Machine-learning estimates, not calculations

surrogate HSE06 gives Sr replacing Hf next to Mo replacing Hf in monoclinic hafnia (remark: shallow levels aren't counted) a (-/2-) double acceptor level above the valence band of 3.75 eV.